ML estimates (not calculations):

SrLa<sub>5</sub>Mg<sub>6</sub> (Immm, no. 71) was studied in ML-r2SCAN, where its spectral extent of optical hyperbolicity equals 0.00 eV.
LuCo<sub>2</sub>Zn<sub>4</sub> (I4/mmm, no. 139) was studied in ML-r2SCAN, where its spectral extent of optical hyperbolicity equals 0.00 eV.
CuGe<sub>2</sub> (I4/mcm, no. 140) was studied in ML-r2SCAN, where its spectral extent of optical hyperbolicity equals 0.00 eV.
Ba<sub>15</sub>La<sub>5</sub>Y<sub>6</sub>Sc<sub>2</sub>Cu<sub>20</sub> (Pmmm, no. 47) was studied in ML-r2SCAN, where its spectral extent of optical hyperbolicity equals 0.00 eV.